# Predictions of a model fitted to DFT for possibly hypothetical materials (not first-principles results)

We ran an ML model of the study of adsorption in HSE06 (starting from r2SCAN's structures) on the (001) surface of Hf4CoRu3 in Pmmm and found that its adsorption energy E_ads of N at the HSE06 level is -2.00 eV.
When the (110) surface of Ac2SiSe in I41/amd is calculated with ML-RPBE, the OH adsorption energy using the revised PBE functional of Hammer, Hansen and Nørskov is -1.15 eV.
We ran ML-r²SCAN on the (001) surface of MnRh3Al4 in Cm and found that its CO adsorption energy (r2SCAN) is -1.38 eV.
When the (101) facet of Zn₄Sn₃Ni in I4/mmm, tetragonal is calculated with ML-RPBE, the ΔE_Cl (RPBE) is -0.69 eV.
When the (111) facet of InRh₃ in Pm3̄m, cubic is calculated with an ML model of the study of adsorption in HSE06 (starting from r2SCAN+rVV10's structures), the adsorption energy E_ads of CO calculated with the HSE06 hybrid functional is -2.21 eV.
When the (103) facet of La₃PSe₃ in P2₁/m, monoclinic is calculated with ML-r²SCAN, the r²SCAN adsorption energy of N is 0.22 eV.
When the (112) facet of CuGaAl₃Ti₅ in P4̄m2, tetragonal is calculated with an ML model of the study of adsorption in HSE06+D4 (starting from r2SCAN's structures), the HSE06+D4 adsorption energy of hydrogen is -1.35 eV.
We ran ML-r²SCAN on the (101̄) facet of V₂TiSO₁₀ in P2₁, monoclinic and found that its r²SCAN adsorption energy of F is 1.36 eV.